Predictions of a model fitted to DFT (not first-principles results)

crystal; symmetry; theory; estimated band gap [eV]
Hf2Ni2Pd; I4/mmm; ML-revTPSS; 0.00